Ru(11-20)/ZrS3 monolayer junction
functional: ML-r²SCAN+rVV10 with HSE06 band edges
remark: this method failed a lab check
Schottky barrier to the conduction band: 0.15 eV

CaFe50W9 (No. 2)
functional: ML-r2SCAN meta-GGA
formation enthalpy: 0.13 eV per atom

F12HKMg2Tl2 (No. 148)
functional: ML-r2SCAN meta-GGA
effective mass of a hole (m*_h): 15.5 m0

Ba6Lu2Hg3Po2Br20 (P-1)
functional: ML-r²SCAN+rVV10
electron effective mass: 1.11 m0

Y3AsTe3 (C2/m)
functional: ML-r2SCAN meta-GGA
effective mass of a hole (m*_h): 0.45 m0

Nb(100)/WSi2N4 monolayer junction
functional: ML-r²SCAN+rVV10
W_ad (unrelaxed): 0.79 J/m²

MgSc in contact with a-HfSiO4
functional: ML-r2SCAN meta-GGA
remark: a learned potential made the glass
W_sep (unrelaxed): 2.05 J/m²

junction between Al0.0625Ga0.9375As0.8125Sb0.1875 and AlAs0.125Sb0.875, pseudomorphic on In0.8125Ga0.1875P(001)
functional: ML-HSE06 + spin-orbit coupling
remark: this method failed a lab check
valence band offset (Al0.0625Ga0.9375As0.8125Sb0.1875 relative to AlAs0.125Sb0.875): -0.22 eV

melt-quenched amorphous Si0.44Al0.33Ca0.23O0.72N0.59
functional: ML-r2SCAN meta-GGA
remark: a learned potential made the glass
ε(0): 9.6

crystalline Hf3V in contact with a-HfSiO4, with 4.5 O/nm² at the interface
functional: ML-r2SCAN meta-GGA
remark: a learned potential made the glass; this method failed a lab check
eWF: 3.90 eV

cubic ZnSe(111)A on a tetragonal CuAlSe2(101) substrate
functional: ML-r²SCAN+rVV10 with HSE06 band edges
valence band offset (ZnSe relative to CuAlSe2): -0.32 eV

C4Nb3Sc3 (No. 47)
functional: ML-r²SCAN, quasi-harmonic to first order
r2SCAN-calculated average linear thermal expansivity at T = 300 K: 5.7 ×10⁻⁶ K⁻¹

Al2CuNaTe4 (No. 121)
functional: ML-HSE06 hybrid DFT
predicted band gap: 1.59 eV

Ni(111) on KTaO3(110) (cubic perovskite structure)
functional: ML-r²SCAN+rVV10 with HSE06 band edges
Schottky barrier to the conduction band: -0.20 eV

Bi2O7Th2 (No. 2)
functional: ML-HSE06+D3
predicted band gap: 3.78 eV

Ba3Sc2Ge4O14 (C2)
functional: ML-r2SCAN meta-GGA
clamped-ion dielectric permittivity ε(∞): 3.44